Machine-learning estimates, not calculations

We ran estimated HSE06 on Al substituting for Zr paired with Li at a Zr site in m-ZrO2 (remark: shallow levels aren't counted) and found that its thermodynamic charge transition level (0/-1) from the valence band is 1.2 eV.